CuPdVFe₆ in Pc
functional: ML-r²SCAN
shear modulus: 68 GPa

P2₁/m ZrTe₃ (10-1)/R-3m KSmS₂ (10-14) interface
functional: ML-r2SCAN+rVV10 with HSE06 band edges
remark: this method failed a lab check; 4f levels left out
electron barrier: 1.7 eV

PuZnPO in R-3m
functional: ML-HSE06
electronic permittivity: 9

U(P₂S₆)₂ in I4₁/a
functional: ML-r2SCAN+rVV10
predicted band gap: 0.9 eV

R-3c MgCO₃ (10-14)/C2/m As₂Te₃ (001)
functional: ML-r2SCAN+rVV10
remark: this method failed a lab check
work of separation: 0.2 J/m²

Pt2Cu13 in P-1
functional: ML-r²SCAN
shear modulus: 56 GPa

C₄H₈MoNO₃S₂ in P2₁
functional: ML-HSE06
electronic permittivity: 3.2

BaGd₃ZnCo₄Ge₅ in R-3m
functional: ML-r²SCAN
bulk modulus: 75 GPa

PrPuMoO₇F in P-1, (010) face, from the bulk band edges
functional: ML-HSE06
remark: 4f levels left out
ionization energy: 8.2 eV

C₂₃H₃₂N₄ in P1, Ru atom occupying a C lattice site (RuC)
functional: ML-HSE06
remark: further charges may be stable
transition level above valence band (0/-1): 2.9 eV

P6₃/mmc Ti₂AlN (0001)/F-43m AlAs (110) interface
functional: ML-r2SCAN+rVV10 with HSE06 band edges
remark: this method failed a lab check
electron barrier: 0.5 eV

KLiMgO2 in C2/m, (001) surface
functional: ML-r²SCAN
ionization energy: 2.8 eV

SrSnO₃/KTaO₃ heterojunction on KTa₀.₅Nb₀.₅O₃(001)
functional: an ML model of a dielectric-dependent hybrid with spin–orbit coupling
remark: this method failed a lab check
electron barrier from the first layer into the second: -0.3 eV

CeCoSi₃ in P1
functional: ML-r²SCAN
predicted band gap: 0.0 eV

double-layer V₂Te₂O₇Br₂
functional: ML-r2SCAN+rVV10
remark: this method failed a lab check
work of separation: 0.51 J/m²

Ga3Pt on amorphous SiO2
functional: ML-r²SCAN
remark: a learned potential made the glass; this method failed a lab check
effective work function: 4.2 eV